Calculated results with some random noise added

According to approximate HSE06, Si on Hf's site in HfO2 in Pca21 has a thermodynamic charge transition level (+1/0) from the valence band of 1.15 eV.
According to approximate HSE06, a single Hf atom replacing Al and one C atom in place of a host O atom side by side in α-Al2O3 in R-3c has a +3/+2 ionization level above the VBM of 1.89 eV.